Rb6DyI8Br [P1] was studied in ML-r2SCAN+rVV10, where its isotopically pure average lattice thermal conductivity at 300 K (r2SCAN, BTE) equals 0.261 W/m·K.
Mg3Ga2P4 [C2/c] was studied in ML-r2SCAN+rVV10, where its isotopically pure average lattice thermal conductivity at 300 K (r2SCAN, BTE) equals 2.01 W/m·K.
scheelite-type PrAsO4 (temp. 300 K) was studied in ML-r2SCAN, where its lattice thermal conductivity κ_pure of isotopically pure material equals 8.3 W/m·K.
Within ML-r2SCAN, SrCa3N2I2 [P3m1] (temp. 300 K) is found to have a lattice thermal conductivity κ_pure of isotopically pure material of 2.89 W/m·K.